Properties predicted by machine learning for materials that may not exist:

| formula | space group | system | functional | valence band maximum below the vacuum level [eV] |
|---|---|---|---|---|
| (001)-oriented O14OsSn2Sr8 surface | No. 5 | from the bulk band edges | ML-HSE06 | 3.1 |